compound; symmetry; case; method; result
NdSmSe2O2; P-31m; at 300 K; ML-r2SCAN; isotopically pure lattice thermal conductivity 3.4 W m-1 K-1
ZrSi2 on In2AsP(001); -; -; ML-r2SCAN; γ_int -0.19 J/m2
TiTaVO7; P213; neutral O vacancy, O-rich; ML-r2SCAN; formation energy 3.91 eV
Cs3Rh7; Cmmm; (110) surface; ML-r2SCAN+rVV10; work function 1.99 eV